Estimates, from a fitted model

ML-estimated band gap energy [eV]:
NaNi0.9Sn1.1O4 | 1.86
Lu4Ge3MoS6O9 | 2.64
Ti0.79Zr0.21O2 | 3.30
Nb2CuAgSeF17 | 2.69
KLiMgS2 | 4.30
Ag3Se4P | 1.60
Ba2.97Sb0.03Ag2S4 | 2.49
Na3Nb2AsSe11 | 1.52
Al1.1Ga0.9O3 | 6.41
Bi1.98Sb0.02Se3 | 0.33
Ge2Bi14Te23 | 0.20
Rb2Al2Ge2PdSe9 | 1.84
Hf0.6Ti0.4Se2 | 0.39
Ca2Cu2Te2As2Se13 | 1.32
Ba3In0.9Cs0.1S4Cl (I4/mcm) | 3.49
Tl6Pd(TeO5)2 | 2.03
KIrCl6 | 1.31
In0.95Zn0.05N | 1.03
Ba4Bi3ClO8 | 3.06
AgIn2AsSe5 | 1.50
Rb2Ti3Lu2O10 | 3.37
Be2Tl2ZnI4Cl4 | 4.04
RhSb0.9Bi0.1O4 | 1.85
CaEu2ZnN0.01O4.99 | 3.31
Ba4Mn3V4CoO19 | 1.64
Sm0.8Ce0.2Br3 | 3.34
ReAg2Br6 | 1.74
AgGa0.22In0.78Te2 | 1.05
Sm2TeS2 (P-3m1) | 2.27
Au0.3Gd0.7Cl3 | 2.46
KVAs2S6 | 1.48
Cs2AgBr2Cl | 3.82